* sodium cadmium platinum oxide Na2CdPtO4 (P2/m): ML-r2SCAN effective mass of electrons 0.83 m_0
* Tl2GeCl6 (Fm-3m): ML-r2SCAN+rVV10 effective mass of electrons 0.44 m_0
* BaGeN2 (Cmce): ML-r2SCAN effective mass of electrons 0.34 m_0
* EuNdSi2O7 (P-4): ML-r2SCAN effective mass of electrons 20.4 m_0
* Sc2TeSe2 (R-3m): ML-r2SCAN effective mass of electrons 0.78 m_0
* C20H22Br2N2O2 (P-1): ML-r2SCAN+rVV10 effective mass of electrons 5.3 m_0
* Fe3Al7N10 (Pmmn): ML-r2SCAN effective mass of electrons 4.0 m_0
* ordered K2NaAs0.5P0.5 (P-6m2): ML-r2SCAN+rVV10 effective mass of electrons 0.180 m_0
* CaAgNpSe3 (P1): ML-r2SCAN+rVV10 effective mass of electrons 0.79 m_0
* NaBa4Ga2B8O18I3 (P4_2nm): ML-r2SCAN effective mass of electrons 0.54 m_0
* ordered RhSBr0.5Cl0.5 (Cm): ML-r2SCAN+rVV10 effective mass of electrons 0.57 m_0
* C6H16FeN2O6P2 (P-1): ML-r2SCAN effective mass of electrons 26.3 m_0